ML-r2SCAN predicts that tetragonal MgVFe2 in No. 123 has a permittivity at 633 nm (ε2) of 24.3. ML-r2SCAN gives monoclinic YPtZnAl2 in No. 8 a permittivity at 633 nm (ε2) of 15.0.